Q: What does ML-HSE06+SOC give for the Ge0.6875Si0.3125/Ga0.0625Al0.9375As heterojunction, strained to GaAs (110) (remark: this method failed a lab check)?
A: The VBM of Si0.3125Ge0.6875 relative to Al0.9375Ga0.0625As is 0.97 eV.

Task: estimate the ML-HSE06+SOC result for Zn0.5625Cd0.4375S/ZnSe on ZnSe(110) (remark: this method failed a lab check).
Answer: VBM of Zn0.5625Cd0.4375S relative to ZnSe -0.60 eV

Q: What does ML-HSE06+SOC give for Al0.125Ga0.875As0.625P0.375/Al0.375Ga0.625P on GaAs(110) (remark: this method failed a lab check)?
A: The VBM of Al0.125Ga0.875As0.625P0.375 relative to Al0.375Ga0.625P is 0.36 eV.

Task: estimate the ML-HSE06+SOC result for InAs0.875Sb0.125/GaAs0.0625Sb0.9375 on InP(001) (remark: this method failed a lab check).
Answer: VBM of InAs0.875Sb0.125 relative to GaAs0.0625Sb0.9375 -0.45 eV

Task: estimate the ML-HSE06+SOC result for the Al0.0625In0.9375As/In0.125Al0.875As0.9375Sb0.0625 heterojunction, strained to InAs (001) (remark: this method failed a lab check).
Answer: VBM of In0.9375Al0.0625As relative to In0.125Al0.875As0.9375Sb0.0625 0.06 eV

Q: What does ML-HSE06+SOC give for the Ge/Ga0.1875Al0.8125As heterojunction, strained to Ge (001) (remark: this method failed a lab check)?
A: The VBM of Ge relative to Al0.8125Ga0.1875As is 1.09 eV.

Task: estimate the ML-HSE06+SOC result for the Ge0.5Si0.5/Ge0.5625Si0.4375 heterojunction, strained to Si0.21875Ge0.78125 (001) (remark: this method failed a lab check).
Answer: VBM of Si0.5Ge0.5 relative to Si0.4375Ge0.5625 -0.04 eV

Q: What does ML-HSE06+SOC give for In0.8125Ga0.1875As0.8125Sb0.1875/In0.5625Al0.4375P on InP(001) (remark: this method failed a lab check)?
A: The VBM of In0.8125Ga0.1875As0.8125Sb0.1875 relative to In0.5625Al0.4375P is 0.86 eV.

Q: What does ML-HSE06+SOC give for In0.3125Ga0.6875As/Zn0.8125Mg0.1875S0.6875Te0.3125 on GaAs(001) (remark: this method failed a lab check)?
A: The VBM of In0.3125Ga0.6875As relative to Zn0.8125Mg0.1875S0.6875Te0.3125 is 0.76 eV.

Q: What does ML-HSE06+SOC give for the Ga0.5625In0.4375As/Ga0.9375Al0.0625Sb heterojunction, strained to AlAs0.6875Sb0.3125 (001) (remark: this method failed a lab check)?
A: The VBM of In0.4375Ga0.5625As relative to Al0.0625Ga0.9375Sb is -0.86 eV.

Q: What does ML-HSE06+SOC give for Si0.90625Ge0.09375/Si0.8125Ge0.1875 on Si0.125Ge0.875(110) (remark: this method failed a lab check)?
A: The VBM of Si0.90625Ge0.09375 relative to Si0.8125Ge0.1875 is -0.04 eV.

Task: estimate the ML-HSE06+SOC result for the Ga0.5In0.5As/Al0.4375In0.5625Sb heterojunction, strained to Al0.75Ga0.25Sb (001) (remark: this method failed a lab check).
Answer: VBM of In0.5Ga0.5As relative to In0.5625Al0.4375Sb -0.33 eV

Task: estimate the ML-HSE06+SOC result for the Al0.1875In0.8125P/In0.375Al0.625As0.9375P0.0625 heterojunction, strained to AlAs0.75Sb0.25 (001) (remark: this method failed a lab check).
Answer: VBM of In0.8125Al0.1875P relative to In0.375Al0.625As0.9375P0.0625 -0.23 eV

Q: What does ML-HSE06+SOC give for the Al0.5625In0.4375As/Ge heterojunction, strained to InP (001) (remark: this method failed a lab check)?
A: The VBM of In0.4375Al0.5625As relative to Ge is -0.96 eV.

Task: estimate the ML-HSE06+SOC result for the Al0.25Ga0.75As0.0625Sb0.9375/GaSb0.9375P0.0625 heterojunction, strained to GaSb (001) (remark: this method failed a lab check).
Answer: VBM of Al0.25Ga0.75As0.0625Sb0.9375 relative to GaP0.0625Sb0.9375 -0.12 eV

Task: estimate the ML-HSE06+SOC result for CdS0.6875Se0.3125/Al0.875Ga0.125As0.125Sb0.875 on GaSb(001) (remark: this method failed a lab check).
Answer: VBM of CdS0.6875Se0.3125 relative to Al0.875Ga0.125As0.125Sb0.875 -1.36 eV

Q: What does ML-HSE06+SOC give for the Al0.25In0.75As/InP heterojunction, strained to In0.875Al0.125As (001) (remark: this method failed a lab check)?
A: The VBM of In0.75Al0.25As relative to InP is 0.20 eV.

Q: What does ML-HSE06+SOC give for the GaAs/In0.125Al0.5625Ga0.3125P heterojunction, strained to AlAs (110) (remark: this method failed a lab check)?
A: The VBM of GaAs relative to In0.125Al0.5625Ga0.3125P is 0.68 eV.

Q: What does ML-HSE06+SOC give for the In0.125Al0.5Ga0.375Sb/In0.25Al0.75As0.25Sb0.75 heterojunction, strained to InAs (001) (remark: this method failed a lab check)?
A: The VBM of In0.125Al0.5Ga0.375Sb relative to In0.25Al0.75As0.25Sb0.75 is 0.28 eV.

Q: What does ML-HSE06+SOC give for the In0.1875Ga0.8125P0.625Sb0.375/Hg0.125Zn0.875S0.6875Se0.3125 heterojunction, strained to Al0.5625Ga0.4375As (110) (remark: this method failed a lab check)?
A: The VBM of In0.1875Ga0.8125P0.625Sb0.375 relative to Hg0.125Zn0.875S0.6875Se0.3125 is 1.41 eV.

Task: estimate the ML-HSE06+SOC result for the GaP0.3125As0.6875/In0.5Al0.1875Ga0.3125P heterojunction, strained to GaAs (110) (remark: this method failed a lab check).
Answer: VBM of GaAs0.6875P0.3125 relative to In0.5Al0.1875Ga0.3125P 0.47 eV

Q: What does ML-HSE06+SOC give for the InSb0.3125P0.6875/CdS heterojunction, strained to Ge (110) (remark: this method failed a lab check)?
A: The VBM of InP0.6875Sb0.3125 relative to CdS is 1.83 eV.

Q: What does ML-HSE06+SOC give for the GaN/GaP0.4375As0.5625 heterojunction, strained to GaAs0.8125P0.1875 (001) (remark: this method failed a lab check)?
A: The VBM of GaN relative to GaAs0.5625P0.4375 is -0.71 eV.

Q: What does ML-HSE06+SOC give for the GaSb0.625As0.375/In0.6875Al0.25Ga0.0625P heterojunction, strained to InP (001) (remark: this method failed a lab check)?
A: The VBM of GaAs0.375Sb0.625 relative to In0.6875Al0.25Ga0.0625P is 0.98 eV.

Task: estimate the ML-HSE06+SOC result for the In0.25Al0.0625Ga0.6875Sb/GaSb heterojunction, strained to GaAs0.0625Sb0.9375 (001) (remark: this method failed a lab check).
Answer: VBM of In0.25Al0.0625Ga0.6875Sb relative to GaSb 0.07 eV

Q: What does ML-HSE06+SOC give for the GaSb0.5625P0.4375/AlAs heterojunction, strained to InP (001) (remark: this method failed a lab check)?
A: The VBM of GaP0.4375Sb0.5625 relative to AlAs is 0.78 eV.

Q: What does ML-HSE06+SOC give for In0.25Ga0.75As0.625Sb0.375/AlAs0.125Sb0.875 on InP(001) (remark: this method failed a lab check)?
A: The VBM of In0.25Ga0.75As0.625Sb0.375 relative to AlAs0.125Sb0.875 is 0.06 eV.

Q: What does ML-HSE06+SOC give for In0.3125Ga0.6875N/Cd0.0625Hg0.9375O on ZnO(0001) (remark: this method failed a lab check)?
A: The VBM of In0.3125Ga0.6875N relative to Cd0.0625Hg0.9375O is -0.21 eV.

Q: What does ML-HSE06+SOC give for In0.375Ga0.625As/In0.25Al0.5625Ga0.1875As0.875Sb0.125 on InP(001) (remark: this method failed a lab check)?
A: The VBM of In0.375Ga0.625As relative to In0.25Al0.5625Ga0.1875As0.875Sb0.125 is 0.15 eV.

Task: estimate the ML-HSE06+SOC result for the MgTe0.125S0.875/Al0.625Ga0.375As0.375Sb0.625 heterojunction, strained to InP (001) (remark: this method failed a lab check).
Answer: VBM of MgS0.875Te0.125 relative to Al0.625Ga0.375As0.375Sb0.625 -1.94 eV

Q: What does ML-HSE06+SOC give for the In0.125Al0.875As0.375P0.625/Zn0.5Cd0.5S0.125Se0.4375Te0.4375 heterojunction, strained to InP (001) (remark: this method failed a lab check)?
A: The VBM of In0.125Al0.875As0.375P0.625 relative to Zn0.5Cd0.5S0.125Se0.4375Te0.4375 is -0.13 eV.

Task: estimate the ML-HSE06+SOC result for the In0.25Ga0.75P0.9375Sb0.0625/Ge heterojunction, strained to InP (001) (remark: this method failed a lab check).
Answer: VBM of In0.25Ga0.75P0.9375Sb0.0625 relative to Ge -0.65 eV